# ML estimates for known or invented materials (not simulated directly)

With ML-DFT-r2SCAN, we obtain for KPaSnO5 (space group C2/c) a valence-band hole effective mass of 2.52 m_e. With ML-r2SCAN+rVV10, we obtain for Fm-3m Au(111) on P-3m1 La2O3(0001) (remark: this method failed a lab check) an interfacial work of separation of 0.81 J/m^2.